## Cd3Te2S [Cmc21], at 300 K
ML-r²SCAN+rVV10 results
lattice thermal conductivity without isotope scattering: 2.90 W/m·K

## BaMoO4(001) with a MgO(100) overlayer
ML-r²SCAN+rVV10 with HSE06 band edges results
band offset VBM(MgO) − VBM(BaMoO4): 1.85 eV

## trigonal Si3N4(10-10) with a RuAl(110) overlayer
ML-r²SCAN+rVV10 with HSE06 band edges results
remark: this method failed a lab check
n-type Schottky barrier: 4.12 eV

## tetragonal BaMgZn2Te4(110) surface [I-42m]
ML-r²SCAN+rVV10 results
E_surf: 0.42 J/m2

## tetragonal V5Fe5As3P3 [P4/mmm]
ML-r2SCAN results
enthalpy of formation: -0.49 eV per atom

## Ru(0001)/Ta2Si(101) interface
ML-r²SCAN+rVV10 results
remark: this method failed a lab check
interfacial cleavage energy: 5.18 J/m2

## monoclinic Cs8Rb6Tl3Br22Cl [Cm]
ML-HSE06 results
predicted E_g: 2.56 eV

## rhombohedral Nb2PSe2 [R3m]
ML-r2SCAN results
remark: without LO-TO splitting
highest Γ-point phonon frequency: 381 cm^-1

## Cu(111)/Ca3PN(110)
ML-r²SCAN+rVV10 results
remark: this method failed a lab check
work of separation (WoS): 1.08 J/m2

## Zr2TiMn3 [R-3m]
ML-r2SCAN results
plasma energy ħω_p: 2.99 eV

## Nb2Se on top of InAs(100)
ML-r2SCAN results
interface energy E_int: 0.35 J/m2

## triclinic KIr3Te8 [P-1]
ML-r2SCAN results
predicted E_g: 0.00 eV